Crystal & Space group & Functional & B [GPa] \\
\hline
Ba2 Cu1 Ta1 Te5 & P1 & ML-r2SCAN & 28 \\
Pt2AlP2 & Cmcm & ML-r2SCAN & 162 \\
triclinic Ba$_{2}$ScInP$_{2}$O$_{10}$ & No. 2 & ML-r2SCAN & 86 \\
monoclinic Be$_{2}$P$_{8}$CN$_{2}$O$_{15}$ & No. 4 & ML-r2SCAN+rVV10 & 34 \\
hexagonal OSrNi$_{4}$Sn$_{2}$ & No. 187 & ML-r2SCAN & 89 \\
tetragonal CaLa$_{2}$Tl$_{4}$Ni$_{4}$Ge$_{2}$ & No. 139 & ML-r2SCAN & 65 \\
cubic CdAl$_{2}$O$_{4}$ & No. 227 & ML-r2SCAN & 193 \\
tetragonal TaRh$_{4}$Al$_{5}$ & No. 123 & ML-r2SCAN & 201 \\
MnCu4Ga & Cmmm & ML-r2SCAN & 139 \\
tetragonal Ta$_{3}$V$_{4}$Sn & No. 123 & ML-r2SCAN & 157 \\
monoclinic KHC$_{2}$O$_{4}$ & No. 14 & ML-r2SCAN+rVV10 & 21 \\
Ag3Bi3GeSe8 & R-3m & ML-r2SCAN+rVV10 & 53 \\
tetragonal NaTiCr$_{4}$Ga$_{2}$O$_{12}$ & No. 119 & ML-r2SCAN+U & 197 \\
orthorhombic Ni$_{2}$RuRh$_{3}$ & No. 70 & ML-r2SCAN & 264 \\
monoclinic Hf$_{3}$Ga$_{2}$Ge$_{4}$ & No. 12 & ML-r2SCAN & 113 \\
cubic SrLaZn$_{2}$ & No. 225 & ML-r2SCAN & 39 \\
Ba4 Bi3 N12 Pb1 & Im$\bar{3}$m & ML-r2SCAN & 88 \\
tetragonal Ba$_{4}$AlIn$_{7}$GaAg$_{7}$ & No. 115 & ML-r2SCAN & 49 \\
orthorhombic SrIn$_{4}$Ga$_{2}$ & No. 65 & ML-r2SCAN & 44 \\
rhombohedral Pd$_{20}$Sb$_{7}$ & No. 148 & ML-r2SCAN & 152 \\
tetragonal La$_{2}$Mg$_{4}$GeGa$_{3}$ & No. 115 & ML-r2SCAN & 55 \\
monoclinic Rh$_{2}$Pd$_{2}$Pt$_{3}$ & No. 12 & ML-r2SCAN & 230 \\
Fe8Co4Sb9As3 & C2 & ML-r2SCAN & 82 \\
tetragonal CaCu$_{6}$Zn$_{2}$ & No. 123 & ML-r2SCAN & 97 \\